Estimated by a model fitted to DFT

Task: estimate the ML-predicted HSE06 result for a complex of S substituting for C and an extra, interstitial O atom in 3C-SiC.
Answer: binding energy when E_F lies at the valence band's top -0.51 eV